Compound; Space group; Method; Magnetisation [T]
KTlCeBr₆; P3̄1c, No. 163; ML-r2SCAN+rVV10; 0.023
MnNiZn₂; C2/m, No. 12; ML-DFT-r2SCAN; 0.861
Ba2CrCu4Ga3; P-4m2; ML-DFT-r2SCAN; 0.007
Zr2In2NiIr4Pd3; P1; ML-DFT-r2SCAN; 0.022
HfGeMn₄; F4̄3m, No. 216; ML-DFT-PBEsol; 0.217
Co₈Fe₄(NO₄)(PO₄)₇; P1, No. 1; ML-r2SCAN+U; 0.062
Ca₁₁CoSi₇; Pnma, No. 62; ML-DFT-r2SCAN; 0.017
Ra2Mn3CoAs3O6; C2; ML-r2SCAN+U; 0.008